Surrogate-model predictions

estimated HSE06 predicts that Ni diffusing interstitially in bulk 2H-tungsten(IV) selenide (space group No. 194) (q=+2) has a migration barrier of 1.04 eV.
ML-estimated HSE06 predicts that Zr diffusing interstitially in zinc-blende ZnSe (space group No. 216) (q=0) has a migration barrier of 1.3 eV.
estimated HSE06 predicts that Ta diffusing interstitially in zinc-blende gallium(III) arsenide (space group No. 216) (q=+4) has a migration barrier of 2.06 eV.
ML-predicted r2SCAN predicts that migration of the C_N–V_N pair in orthorhombic disilicon dinitride oxide (space group No. 36) (q=+2) has a migration barrier of 3.95 eV.
ML-estimated r2SCAN predicts that migration of the P_O–V_O pair in β-gallia (space group No. 12) (q=+1) has a migration barrier of 2.43 eV.
surrogate HSE06 predicts that Na migration by the interstitial mechanism in YOF (space group R-3m) (rhombohedral, charge +1) has a migration barrier of 1.92 eV.
estimated HSE06 gives F diffusing interstitially in anatase titania (space group No. 141) (q=+1) a migration barrier of 2.02 eV.
surrogate HSE06 predicts that Cr diffusing interstitially in zinc-blende ZnTe (space group No. 216) (q=+3) has a migration barrier of 1.17 eV.